Output of a DFT surrogate for real and hypothetical materials (not first-principles results).

ML-HSE06+SOC gives Zn0.25Mg0.75S/ZnS0.375Se0.625 on Zn0.6875Cd0.3125S(110) (remark: this method failed a lab check) an E_v(Zn0.25Mg0.75S) - E_v(ZnS0.375Se0.625) of -1.2 eV. ML-HSE06+SOC gives In0.1875Al0.0625Ga0.75As/AlAs, strained to GaP (110) (remark: this method failed a lab check) an E_v(In0.1875Al0.0625Ga0.75As) - E_v(AlAs) of 0.7 eV. ML-HSE06+SOC predicts that In0.375Al0.625As0.1875Sb0.8125/AlAs1−xSbx (x = 0.8125), strained to InP (001) (remark: this method failed a lab check) has an E_v(In0.375Al0.625As0.1875Sb0.8125) - E_v(AlAs0.1875Sb0.8125) of 0.3 eV. ML-HSE06+SOC gives In0.1875Ga0.8125As0.75Sb0.25/In0.6875Al0.3125As0.75P0.25, strained to GaAs (001) (remark: this method failed a lab check) an E_v(In0.1875Ga0.8125As0.75Sb0.25) - E_v(In0.6875Al0.3125As0.75P0.25) of 0.5 eV. ML-HSE06+SOC predicts that GaAs1−xPx (x = 0.25)/In0.4375Ga0.5625As0.1875P0.8125, strained to GaAs (001) (remark: this method failed a lab check) has an E_v(GaAs0.75P0.25) - E_v(In0.4375Ga0.5625As0.1875P0.8125) of 0.3 eV. ML-HSE06+SOC predicts that GaAs1−xSbx (x = 0.125)/Al0.6875Ga0.3125As0.0625P0.9375, strained to AlAs0.4375P0.5625 (001) (remark: this method failed a lab check) has an E_v(GaAs0.875Sb0.125) - E_v(Al0.6875Ga0.3125As0.0625P0.9375) of 1.1 eV. ML-HSE06+SOC gives GaAs1−xSbx (x = 0.9375)/ZnxMg1−xTe (x = 0.9375), strained to InAs (110) (remark: this method failed a lab check) an E_v(GaAs0.0625Sb0.9375) - E_v(Zn0.9375Mg0.0625Te) of 0.8 eV. ML-HSE06+SOC predicts that GaSb/ZnSe on GaSb(001) (remark: this method failed a lab check) has an E_v(GaSb) - E_v(ZnSe) of 1.2 eV. ML-HSE06+SOC gives InxAl1−xP (x = 0.75)/In0.5Al0.1875Ga0.3125As, strained to InAs (001) (remark: this method failed a lab check) an E_v(In0.75Al0.25P) - E_v(In0.5Al0.1875Ga0.3125As) of -0.3 eV. ML-HSE06+SOC predicts that CdS1−xSex (x = 0.1875)/MgSe1−xTex (x = 0.0625), strained to Si (001) (remark: this method failed a lab check) has an E_v(CdS0.8125Se0.1875) - E_v(MgSe0.9375Te0.0625) of 0.0 eV. ML-HSE06+SOC predicts that InxGa1−xAs (x = 0.8125)/GaAs1−xSbx (x = 0.5625), strained to AlP0.3125Sb0.6875 (001) (remark: this method failed a lab check) has an E_v(In0.8125Ga0.1875As) - E_v(GaAs0.4375Sb0.5625) of -0.4 eV. ML-HSE06+SOC predicts that Al0.625Ga0.375As0.125P0.875/InxAl1−xP (x = 0.625), strained to GaAs (001) (remark: this method failed a lab check) has an E_v(Al0.625Ga0.375As0.125P0.875) - E_v(In0.625Al0.375P) of 0.0 eV. ML-HSE06+SOC predicts that AlxGa1−xN (x = 0.1875)/InN, strained to GaN (0001) (remark: this method failed a lab check) has an E_v(Al0.1875Ga0.8125N) - E_v(InN) of -0.9 eV. ML-HSE06+SOC predicts that AlP/In0.3125Ga0.6875As0.0625P0.9375, strained to AlAs0.75P0.25 (001) (remark: this method failed a lab check) has an E_v(AlP) - E_v(In0.3125Ga0.6875As0.0625P0.9375) of -0.5 eV. ML-HSE06+SOC gives CdTe/Zn0.125Cd0.875Se0.25Te0.75, strained to MgTe (001) (remark: this method failed a lab check) an E_v(CdTe) - E_v(Zn0.125Cd0.875Se0.25Te0.75) of 0.1 eV. ML-HSE06+SOC gives AlAs1−xSbx (x = 0.4375)/GaSb, strained to Si0.03Sn0.97 (001) (remark: this method failed a lab check) an E_v(AlAs0.5625Sb0.4375) - E_v(GaSb) of -0.6 eV. ML-HSE06+SOC predicts that In0.375Ga0.625As0.125Sb0.875/InP, strained to GaSb (001) (remark: this method failed a lab check) has an E_v(In0.375Ga0.625As0.125Sb0.875) - E_v(InP) of 0.9 eV. ML-HSE06+SOC predicts that GaAs1−xSbx (x = 0.3125)/ZnS1−xTex (x = 0.6875), strained to GaSb (001) (remark: this method failed a lab check) has an E_v(GaAs0.6875Sb0.3125) - E_v(ZnS0.3125Te0.6875) of 0.6 eV. ML-HSE06+SOC gives AlxGa1−xN (x = 0.5)/InxAl1−xN (x = 0.1875), strained to GaN (0001) (remark: this method failed a lab check) an E_v(Al0.5Ga0.5N) - E_v(In0.1875Al0.8125N) of 0.0 eV. ML-HSE06+SOC predicts that Si0.40625Ge0.59375/Ge on Si0.5Ge0.5(001) (remark: this method failed a lab check) has an E_v(Si0.40625Ge0.59375) - E_v(Ge) of -0.4 eV. ML-HSE06+SOC gives GaAs0.1875Sb0.8125/AlAs on GaAs(001) (remark: this method failed a lab check) an E_v(GaAs0.1875Sb0.8125) - E_v(AlAs) of 1.6 eV. ML-HSE06+SOC predicts that Al0.75Ga0.25As0.5625Sb0.4375/Hg0.25Zn0.75S0.0625Se0.9375, strained to AlAs0.375Sb0.625 (001) (remark: this method failed a lab check) has an E_v(Al0.75Ga0.25As0.5625Sb0.4375) - E_v(Hg0.25Zn0.75S0.0625Se0.9375) of 0.6 eV. ML-HSE06+SOC gives AlAs0.625P0.375/In0.375Al0.3125Ga0.3125P on In0.0625Ga0.9375As(001) (remark: this method failed a lab check) an E_v(AlAs0.625P0.375) - E_v(In0.375Al0.3125Ga0.3125P) of -0.1 eV. ML-HSE06+SOC gives Zn0.125Cd0.875Te/Cd0.5Mg0.5Te on ZnTe(001) (remark: this method failed a lab check) an E_v(Zn0.125Cd0.875Te) - E_v(Cd0.5Mg0.5Te) of 0.4 eV.